Learned estimates of DFT results for materials that may not exist (not calculations)

ML-r²SCAN shifted to the HSE06 gap gives Sr3Cu2Al2F16 [P21] a Δn at 589 nm of 0.020.
ML-r²SCAN+rVV10 shifted to the HSE06 gap gives HgInSeBr [P3m1] a Δn at 589 nm of 0.3.